A fitted model's guesses (not calculations).

Compound & Space group & Method & n_c(589 nm) \\
\hline
Lu6 O12 W1 & R-3 & ML-r²SCAN shifted to the HSE06 gap & 2.10 \\